Machine-learning estimates, not calculations

Formula  Method  Interfacial work of separation [J/m²]
hexagonal Hf$_5$Si$_3$(10-11)/orthorhombic Ti$_6$Ge$_5$(011) stack  ML-estimated r2SCAN+rVV10  4.1
Im-3m Fe(110) on I4/mcm CuAl2(110)  ML-estimated r2SCAN+rVV10  4.01
cubic TlBr(110)/tetragonal AlInAs$_2$(001) [zincblende (100)] stack  ML-estimated r2SCAN+rVV10  0.58
cubic Cu$_3$Au(111)/tetragonal TaRu(110) stack  ML-estimated r2SCAN+rVV10  3.8